## ZrP2O6F2 in P-3m1
ML-r²SCAN+rVV10 results
Debye temperature from the mean phonon frequency: 935 K